ML estimates for materials that may not exist

Pd2B on CdTe(001); ML-r²SCAN with HSE06 band edges (remark: this method failed a lab check); n-type Schottky barrier height: 0.43 eV